Estimates for ideal, clean interfaces

Compound; Method; Remark; Result
LuS (100)/Li (100); ML-predicted r2SCAN+rVV10; -; ideal work of separation (W_sep) 0.92 J/m2
Hf2Si (101)/Ti9Se2 (100); ML-predicted r2SCAN+rVV10; -; ideal work of separation (W_sep) 3.74 J/m2
Pd (110)/Ag2F (01-11); ML-predicted r2SCAN+rVV10; -; ideal work of separation (W_sep) 2.04 J/m2
WC (10-10)/V (100); ML-predicted r2SCAN+rVV10; -; ideal work of separation (W_sep) 5.55 J/m2
BaZrO3 (110)/cubic ZrO2 (110); ML-predicted r2SCAN+rVV10; -; ideal work of separation (W_sep) 1.73 J/m2
NbAs (001)/BaNiF6 (10-10); ML-predicted r2SCAN+rVV10; this method failed a lab check: work of separation; ideal work of separation (W_sep) 3.22 J/m2
Cu2WS4 (001)/SiS2 (010); ML-predicted r2SCAN+rVV10; -; ideal work of separation (W_sep) 0.25 J/m2
NaBr (100)/Li3N (10-10); ML-predicted r2SCAN+rVV10; -; ideal work of separation (W_sep) 0.26 J/m2
AlB2-type YSi2 (11-20)/Mo3Ga (111); ML-predicted r2SCAN+rVV10; -; ideal work of separation (W_sep) 3.72 J/m2
TaB2 (10-11)/Ti2O (01-11); ML-predicted r2SCAN+rVV10; -; ideal work of separation (W_sep) 3.28 J/m2
film of Os (0001) on scheelite-structured BaWO4 (001); ML-predicted r2SCAN+rVV10; this method failed a lab check: a work of adhesion's change between two substrates; separation work 0.87 J/m2
I4/m Zr5Te4(110) on Fm-3m MnSe(100); ML-predicted r2SCAN+rVV10; this method failed a lab check: work of separation; ideal work of separation (W_sep) 0.92 J/m2
film of Ag (001) on N-terminated δ-MoN-structured MoN (11−20); ML-predicted r2SCAN+rVV10; this method has passed no lab check, and failed one on pairs that react; separation work 1.15 J/m2
ScSi (111)/YScO3 (100); ML-predicted r2SCAN+rVV10; this method failed a lab check: work of separation; ideal work of separation (W_sep) 1.53 J/m2
Cs2TeCl6 (110)/Na2Te (110); ML-predicted r2SCAN+rVV10; -; ideal work of separation (W_sep) 0.26 J/m2
Ti2GaN (0001)/MgTiO3 (0001); ML-predicted r2SCAN+rVV10; this method failed a lab check: work of separation; ideal work of separation (W_sep) 3.01 J/m2